1. 1L GaTe/AuAl<sub>2</sub> (111): ML-r2SCAN+rVV10 work of separation without relaxation 0.44 J m-2
2. 1L BiOBr/Bi (01-12): ML-r2SCAN+rVV10 work of separation without relaxation 0.25 J m-2
3. 1L ZrNCl/As (0001): ML-r2SCAN+rVV10 work of separation without relaxation 0.22 J m-2
4. 1L arsenene/Cu (110): ML-r2SCAN+rVV10 work of separation without relaxation 1.26 J m-2
5. 1L ZrSe<sub>3</sub>/Ag (111): ML-r2SCAN+rVV10 work of separation without relaxation 1.15 J m-2
6. monolayer SnO on Cr(110): ML-r2SCAN+rVV10 work of separation without relaxation 1.83 J m-2
7. 1L α-In<sub>2</sub>Se<sub>3</sub> (tetrahedral In down)/Co (0001): ML-r2SCAN+rVV10 work of separation without relaxation 2.00 J m-2
8. 1L GaSe/CuZn (110): ML-r2SCAN+rVV10 work of separation without relaxation 0.35 J m-2
9. 1L PtSe<sub>2</sub>/Au (111): ML-r2SCAN+rVV10 work of separation without relaxation 0.80 J m-2
10. 1L SnSe/Al (110): ML-r2SCAN+rVV10 work of separation without relaxation 1.04 J m-2
11. 1L PdSe<sub>2</sub>/WSi<sub>2</sub> (110): ML-r2SCAN+rVV10 work of separation without relaxation 2.38 J m-2
12. 1L GeSe/Cu (100): ML-r2SCAN+rVV10 work of separation without relaxation 1.34 J m-2
13. monolayer MoSSe (Se side down) on PtTe: ML-r2SCAN+rVV10 work of separation without relaxation 0.34 J m-2
14. 1L HfSe<sub>2</sub>/VTe<sub>2</sub>: ML-r2SCAN+rVV10 work of separation without relaxation 0.27 J m-2
15. monolayer WSe2 on ZrSiS: ML-r2SCAN+rVV10 work of separation without relaxation 0.31 J m-2
16. 1L ZrSe<sub>2</sub>/1T-TaSe<sub>2</sub>: ML-r2SCAN+rVV10 work of separation without relaxation 0.27 J m-2